Surrogate-model predictions for possibly hypothetical materials.

ScZr2Si2 (P4/mbm, #127) by ML-r²SCAN -> interband ε2 (0.5 eV) 44.0
YPdOSn (R3m) by ML-r²SCAN -> interband ε2 (0.5 eV) 18.5
Ca8Pt3Au2 (Cmmm) by ML-r²SCAN -> interband ε2 (0.5 eV) 50
Fe4Co3Rh (Im-3m) by ML-r²SCAN -> interband ε2 (0.5 eV) 26.8
Mn3Ga (P4/mmm) by ML-r²SCAN -> interband ε2 (0.5 eV) 47
Sc2AgZn9 (P4_2/n, #86) by ML-r²SCAN -> interband ε2 (0.5 eV) 97
Zn2Ag3Te3Pd (I-4m2) by ML-r²SCAN -> interband ε2 (0.5 eV) 19.3
ScAu2Al9 (I4_1/amd, #141) by ML-r²SCAN -> interband ε2 (0.5 eV) 158
PbY3I3 (I4132) by ML-r2SCAN+rVV10 -> interband ε2 (0.5 eV) 21.5
Sr2CuAg4Al5 (Amm2, #38) by ML-r²SCAN -> interband ε2 (0.5 eV) 55
SrSc2O2 (P4/mmm, #123) by ML-r²SCAN -> interband ε2 (0.5 eV) 19.4
La3Ru2Al7 (R-3m) by ML-r²SCAN -> interband ε2 (0.5 eV) 69